Rough figures, taken from calculations and perturbed at random

formula  system  method  remark  result
alpha-GaN  F_i interstitial beside beryllium substituting for gallium  approximate HSE06  Be_Ga–F_i can rearrange into a lower defect; F_i can rearrange into a lower defect  binding energy with pair and constituents neutral 2.34 eV
monoclinic HfO2  one W atom in place of a host Hf atom directly beside Mg occupying one Hf site  approximate HSE06  -  binding energy (positive if they attract) (between neutral defects) 4.87 eV